Task: estimate the ML-HSE06 result for the (110) face of ordered Ba0.5Ca0.5SmCrO4 (space group Cmc2_1) (from the bulk band edges) (remark: 4f levels left out).
Answer: valence band maximum below the vacuum level 4.42 eV

Task: estimate the ML-r2SCAN result for the (010) face of Mn3Se2S4 (space group P2_1/c) (from the bulk band edges).
Answer: valence band maximum below the vacuum level 5.26 eV

Task: estimate the ML-HSE06 result for the (010) surface of Er(IO3)3 (space group P21/c) (from the bulk band edges) (remark: 4f levels left out).
Answer: valence band maximum below the vacuum level 8.37 eV

Task: estimate the ML-r2SCAN result for the (10-2) face of ordered Cs0.5Rb0.5BiO2 (space group C2) (from the bulk band edges).
Answer: valence band maximum below the vacuum level 4.14 eV

Q: What does ML-HSE06 give for the (21-30) face of TlSbO3 (space group P6_322) (from the bulk band edges)?
A: The valence band maximum below the vacuum level is 6.36 eV.

Q: What does ML-HSE06 give for the (101) face of chalcopyrite CuAlTe2 (from the bulk band edges)?
A: The valence band maximum below the vacuum level is 5.36 eV.

Task: estimate the ML-HSE06 result for the (0001) face of Ge23MoN32 (space group R-3m) (from the bulk band edges).
Answer: valence band maximum below the vacuum level 6.39 eV

Q: What does ML-HSE06 give for the (-111) surface of C14H13N3O2 (space group P-1) (from the bulk band edges)?
A: The valence band maximum below the vacuum level is 5.88 eV.

Task: estimate the ML-r2SCAN result for the (310) face of Rb3SiH7 (space group P4/mbm) (from the bulk band edges).
Answer: valence band maximum below the vacuum level 3.84 eV

Q: What does ML-HSE06 give for the (110) face of Na4Se3 (space group P2_1/c) (from the bulk band edges)?
A: The valence band maximum below the vacuum level is 4.48 eV.

Q: What does ML-HSE06 give for the (101) face of Tm2Ge2O7 (space group P4_32_12) (from the bulk band edges) (remark: 4f levels left out)?
A: The valence band maximum below the vacuum level is 8.54 eV.

Q: What does ML-r2SCAN give for the (111) face of cubic double perovskite Sr2InSbO6 (from the bulk band edges)?
A: The valence band maximum below the vacuum level is 4.68 eV.